props['V₂SiO₇ (#205)']['ML-estimated stiffness coefficient C11'] = '129 GPa'